Please note that all values here are machine-learned estimates of the indicated method's results, not actual calculations or measurements. Some random noise has been added.

Estimated vacancy-dopant cluster binding energy (amount by which the neutral cluster lies below all its isolated neutral parts) for a vacant site bordered by one Al and two N in substitutional positions in Ge (Fd-3m) (ML-HSE06): about 3.84 eV.
ML-HSE06 puts the incremental interstitial binding energy for the defect in silicon made by adding a single Ti interstitial to the vacancy-centred SbV cluster (remark: all defects neutral) at 2.2 eV.
Entry for the N3AlV cluster in Ge (remark: all defects neutral): ML-HSE06 cumulative binding energy = 5.3 eV.
The stepwise interstitial binding energy that ML-HSE06 assigns to the Sb2V cluster in Si (Fd-3m) after capturing interstitial Co (remark: all defects neutral) is about 3.3 eV.
Result for the 1NN complex of the Cl_i defect with a substitutional Ba atom in silicon, ML-HSE06 level, neutral-pair binding energy: 2.0 eV.
Result for a complex of one vacancy and two Bi on adjoining lattice sites in germanium after capturing an extra Au atom between lattice sites, ML-HSE06 level, interstitial trapping energy (energy before capture minus energy after, neutral charge states throughout): about 2.8 eV.
The ML-HSE06 result for the pair dissociation energy (energy needed to split the neutral pair into isolated neutral defects) of the nearest-neighbour pair of an interstitial Nb atom and substitutional Cr on the Si site in Si is about 2.65 eV.
With ML-HSE06, the pair stabilization energy (energy saved by combining two neutral defects into a neutral complex) for S substituting for Si adjacent to one Li atom in an interstitial position in Si (Fd-3m) is 0.8 eV.
The pair stabilization energy (energy saved by combining two neutral defects into a neutral complex) obtained with ML-HSE06 for the Hf-on-Ge substitution and a single Fe interstitial in adjacent positions in the SiGe (F-43m) lattice is 1.9 eV.
Q: What is the ML-HSE06 pair binding energy (neutral charge states, negative if unbound) for the N_i defect paired with one Sc atom in place of a host Si atom at nearest-neighbour distance in SiGe, ordered as zinc blende (the real alloy is random)? A: 1.5 eV.
What does ML-HSE06 give for the binding energy (cost of moving the two defects far apart, all species neutral) of a defect pair in germanium with a substitutional B atom next to B substituting for Ge? about -0.2 eV.
